| Crystal | Space group | Method | Reflectance at a wavelength of 650 nm [%] |
|---|---|---|---|
| tetragonal La-Ir-Ga compound La2IrGa7 | P-4m2 | ML-DFT (r2SCAN) | 62.6 |
| Y2Pd2Si3 | Cmcm | ML-DFT (r2SCAN) | 48.7 |